Estimated by a model fitted to DFT

## I41/a SrMoO4(001) on P63/mmc MoS2(0001)
ML-estimated r2SCAN+rVV10 results
work of separation per unit area: 0.32 J/m^2

## orthorhombic SrSn(010) deposited on orthorhombic ScAlN₂(010) [wurtzite (10-10)]
ML-estimated r2SCAN+rVV10 results
remark: this method failed a lab check: work of separation
work of separation per unit area: 1.59 J/m^2

## orthorhombic CoB(110) deposited on orthorhombic Y₃Ge₄(001)
ML-estimated r2SCAN+rVV10 results
work of separation per unit area: 3.1 J/m^2

## Pm-3m Pd3Sn(111) on P4/mmm TiAl(001)
ML-estimated r2SCAN+rVV10 results
work of separation per unit area: 4.08 J/m^2

## orthorhombic CrB(010) deposited on stannite-type Cu₂CdSnTe₄(001)
ML-estimated r2SCAN+rVV10 results
remark: this method failed a lab check: work of separation
work of separation per unit area: 2.33 J/m^2

## cubic LaSn₃(100) deposited on hexagonal close-packed Lu(101̄1)
ML-estimated r2SCAN+rVV10 results
work of separation per unit area: 2.68 J/m^2

## tetragonal CuInSe₂(101) deposited on cubic PbF₂(110)
ML-estimated r2SCAN+rVV10 results
work of separation per unit area: 0.44 J/m^2

## hexagonal WC(101̄1) deposited on orthorhombic Ag₃Sn(100)
ML-estimated r2SCAN+rVV10 results
work of separation per unit area: 2.76 J/m^2

## CuAu-type NbIr(110) deposited on rhombohedral CaMgC₂O₆(101̄4)
ML-estimated r2SCAN+rVV10 results
remark: this method failed a lab check: work of separation
work of separation per unit area: 1.07 J/m^2

## tetragonal Mo₃B₂(110) deposited on tetragonal NbRu(101)
ML-estimated r2SCAN+rVV10 results
work of separation per unit area: 5.7 J/m^2

## K(110) on Ta2O5(100) (B-type pentoxide structure)
ML-estimated r2SCAN+rVV10 results
remark: this method failed a lab check: a work of adhesion's change between two substrates
interface separation energy: 0.85 J/m^2

## rhombohedral Al₂O₃(0001) deposited on cubic PbS(110)
ML-estimated r2SCAN+rVV10 results
work of separation per unit area: 1.05 J/m^2

## P63/mmc Ti2AlN(10-10) on Pnma Co2Si(101)
ML-estimated r2SCAN+rVV10 results
work of separation per unit area: 2.73 J/m^2

## hexagonal MnSb(101̄1) deposited on rhombohedral RbHoO₂(0001)
ML-estimated r2SCAN+rVV10 results
remark: this method failed a lab check: work of separation
work of separation per unit area: 0.51 J/m^2

## Pm-3m ThRh3(110) on F-43m BP(110)
ML-estimated r2SCAN+rVV10 results
remark: this method failed a lab check: work of separation
work of separation per unit area: 3.69 J/m^2

## trigonal Ta₂C(101̄0) deposited on orthorhombic Al₄CO₄(110)
ML-estimated r2SCAN+rVV10 results
remark: this method failed a lab check: work of separation
work of separation per unit area: 1.94 J/m^2

## La(001) on S-ended Ti2SC(0001) (211 MAX structure)
ML-estimated r2SCAN+rVV10 results
remark: this method has passed no lab check, and failed one on pairs that react
interface separation energy: 2.78 J/m^2

## R-3m Pt3Te4(0001) on C2/m TaAs2(20-1)
ML-estimated r2SCAN+rVV10 results
work of separation per unit area: 0.74 J/m^2

## orthorhombic ScGe(111) deposited on orthorhombic Ru₂Si(010)
ML-estimated r2SCAN+rVV10 results
work of separation per unit area: 3.22 J/m^2

## cubic HgF₂(111) deposited on rhombohedral RbHoO₂(101̄4)
ML-estimated r2SCAN+rVV10 results
work of separation per unit area: 1.21 J/m^2

## cubic ZrO₂(110) deposited on B1 HoN(100)
ML-estimated r2SCAN+rVV10 results
work of separation per unit area: 1.87 J/m^2

## tetragonal Ti₅Si₄(101) deposited on tetragonal NbTe₄(100)
ML-estimated r2SCAN+rVV10 results
work of separation per unit area: 1.78 J/m^2

## Pm-3m PaIr3(111) on I41/amd BaCu2O2(100)
ML-estimated r2SCAN+rVV10 results
remark: this method failed a lab check: work of separation
work of separation per unit area: 2.15 J/m^2

## CsCl-type VTc(111) deposited on C49 ZrSi₂(001)
ML-estimated r2SCAN+rVV10 results
work of separation per unit area: 4.35 J/m^2

## cubic YZn(100) deposited on orthorhombic Y₃TaO₇(010)
ML-estimated r2SCAN+rVV10 results
remark: this method failed a lab check: work of separation
work of separation per unit area: 1.49 J/m^2

## rhombohedral BaTiO₃(112̄0) deposited on cubic BaZrO₃(110)
ML-estimated r2SCAN+rVV10 results
work of separation per unit area: 2.87 J/m^2

## tetragonal Cr₅B₃(101) deposited on rhombohedral CaCN₂(011̄2)
ML-estimated r2SCAN+rVV10 results
remark: this method failed a lab check: work of separation
work of separation per unit area: 1.4 J/m^2

## cubic ZrRh₃(110) deposited on hexagonal CuScO₂(101̄0)
ML-estimated r2SCAN+rVV10 results
remark: this method failed a lab check: work of separation
work of separation per unit area: 1.59 J/m^2

## orthorhombic NiSi(011) deposited on monoclinic TiS₃(001)
ML-estimated r2SCAN+rVV10 results
remark: this method failed a lab check: work of separation
work of separation per unit area: 0.97 J/m^2

## P6222 TaGe2(10-11) on R-3m NaInS2(10-14)
ML-estimated r2SCAN+rVV10 results
remark: this method failed a lab check: work of separation
work of separation per unit area: 0.82 J/m^2

## CuAu(101)/rock salt-type VN(110) interface
ML-estimated r2SCAN+rVV10 results
remark: this method has passed no lab check, and failed one on pairs that react
interface separation energy: 2.25 J/m^2

## monoclinic TaSb₂(101̄) deposited on cubic Cs₂SnCl₆(111)
ML-estimated r2SCAN+rVV10 results
remark: this method failed a lab check: work of separation
work of separation per unit area: 0.2 J/m^2